Learned estimates of DFT results for materials that may not exist (not simulated directly).

According to ML-HSE06, Ba2RhTaO6 [Fm-3m] has a birefringence of 0.00.
According to ML-r2SCAN+rVV10 and r2SCAN, LiBMoS4 [C2] has a polaron effective mass mp* (holes) of 1.6 m_0.
At the ML-r2SCAN+U and HSE06 level, Sr2CrO4 [I4/mmm] shows a sum of infrared (IR) band intensities of 8643 km/mol.
According to ML-r²SCAN, LaAlZnSi2 [I-4m2] has an imaginary dielectric function ε2 (interband only) at 0.5 eV of 56.